Surrogate-model predictions

monoclinic Sr₂Ru₃O₁₀ (101̄)/cubic PtP₂ (100); ML-estimated r²SCAN+rVV10 (remark: this method failed a lab check: work of separation); work of separation 2.68 J/m²
body-centered cubic Mo (100)/hexagonal Hf₅Ge₃ (101̄0); ML-estimated r²SCAN+rVV10; work of separation 4.86 J/m²
cuprite Cu₂O (110)/pyrochlore Gd₂Sn₂O₇ (110); ML-estimated r²SCAN+rVV10; work of separation 1.32 J/m²
tetragonal ZrH₂ (101)/stannite-type Cu₂CdGeTe₄ (001); ML-estimated r²SCAN+rVV10 (remark: this method failed a lab check: work of separation); work of separation 1.15 J/m²
C49 ZrSi₂ (010)/NaCl-type PaAs (100); ML-estimated r²SCAN+rVV10; work of separation 2.34 J/m²
α-CaF₂ (110)/trigonal CaCd₂As₂ (0001); ML-estimated r²SCAN+rVV10; work of separation 0.65 J/m²
I4/mcm Ta2Si(211) on Im-3m Nb(110); ML-estimated r²SCAN+rVV10; work of separation 4.43 J/m²
cubic LaZn (110)/cubic Cu₃Au (110); ML-estimated r²SCAN+rVV10; work of separation 2.87 J/m²